ML-r2SCAN+rVV10 with HSE06 band edges predicts that a Pt (111) contact to 1L-PdSe2 (remark: this method failed a lab check) has an electron injection barrier of 1.05 eV.
ML-r2SCAN+rVV10 with HSE06 band edges gives a Co (10-10) contact to 1L-Sb2Te3 (remark: this method failed a lab check) an electron injection barrier of -0.26 eV.
ML-r2SCAN+rVV10 with HSE06 band edges gives monolayer h-BN on Ni(110) (remark: this method failed a lab check) an electron injection barrier of 2.03 eV.
ML-r2SCAN+rVV10 with HSE06 band edges gives a Nb (110) contact to 1L-ZrS2 (remark: this method failed a lab check) an electron injection barrier of 0.60 eV.
ML-r2SCAN+rVV10 with HSE06 band edges gives a PtTe contact to 1L-GeS (remark: this method failed a lab check) an electron injection barrier of 1.56 eV.
ML-r2SCAN+rVV10 with HSE06 band edges gives a Re (0001) contact to 1L-h-BN (remark: this method failed a lab check) an electron injection barrier of 2.15 eV.
ML-r2SCAN+rVV10 with HSE06 band edges gives a WSi2 (110) contact to 1L-MoTe2 (remark: this method failed a lab check) an electron injection barrier of 0.55 eV.
ML-r2SCAN+rVV10 with HSE06 band edges predicts that a VS2 contact to 1L-SnSe2 (remark: this method failed a lab check) has an electron injection barrier of 0.50 eV.
ML-r2SCAN+rVV10 with HSE06 band edges predicts that a Bi (0001) contact to 1L-HfS2 (remark: this method failed a lab check) has an electron injection barrier of 0.23 eV.
ML-r2SCAN+rVV10 with HSE06 band edges predicts that a Cr (100) contact to 1L-WSi2N4 (remark: this method failed a lab check) has an electron injection barrier of 0.29 eV.
ML-r2SCAN+rVV10 with HSE06 band edges predicts that a Rh (111) contact to 1L-ZrSe2 (remark: this method failed a lab check) has an electron injection barrier of 0.41 eV.
ML-r2SCAN+rVV10 with HSE06 band edges gives a NiTe2 contact to 1L-MoSi2N4 (remark: this method failed a lab check) an electron injection barrier of 0.95 eV.
ML-r2SCAN+rVV10 with HSE06 band edges gives monolayer ZrS2 on WSi2(110) (remark: this method failed a lab check) an electron injection barrier of 0.38 eV.
ML-r2SCAN+rVV10 with HSE06 band edges gives a TiS2 contact to 1L-Bi2Te3 (remark: this method failed a lab check) an electron injection barrier of 0.45 eV.
ML-r2SCAN+rVV10 with HSE06 band edges gives a Pt (111) contact to 1L-MoS2 (remark: this method failed a lab check) an electron injection barrier of 0.88 eV.
ML-r2SCAN+rVV10 with HSE06 band edges predicts that a TiN (100) contact to 1L-WSSe (S side down) (remark: this method failed a lab check) has an electron injection barrier of 0.13 eV.